| Compound | Symmetry | Theory | Remark | Result |
|---|---|---|---|---|
| BiMoI3 | P6_3mc | ML-r²SCAN+rVV10 | - | formation enthalpy -0.26 eV per atom |
| bilayer SrAsSe3 | - | ML-r²SCAN+rVV10 | this method failed a lab check | separation work 0.272 J/m² |
| Hf2Ge (112) (I4/mcm)/Sr2NBr (10-14) (R-3m) | - | ML-r²SCAN+rVV10 | this method failed a lab check | interface separation energy 1.56 J/m² |
| amorphous HfO2/B2O3-doped SiO2 (19.9 mol% HfO2 and 4.7 mol% B2O3) | - | ML-r²SCAN+rVV10 | a learned potential made the glass | energy of formation ΔEf -3.04 eV per atom |